A fitted model's guesses for possibly hypothetical materials

Hf2Nb3Cu2HgB5 in #146 by ML-r²SCAN → shear modulus 117 GPa
Zr10VFeSb6 in #6 by ML-r²SCAN → shear modulus 58 GPa
LaAuGa2Rh4 in #9 by ML-r²SCAN → shear modulus 46.1 GPa
YScIr2Ga4 in Amm2 by ML-r²SCAN → shear modulus 37.1 GPa
Li3Sb in #194 by ML-r²SCAN → shear modulus 25.7 GPa
NbV3O10 in #4 by ML-r2SCAN+U → shear modulus 38.9 GPa
InCoZn2 in #164 by ML-GGA-PBEsol → shear modulus 37.3 GPa
RbNaDy2O4 in #166 by ML-r²SCAN → shear modulus 52 GPa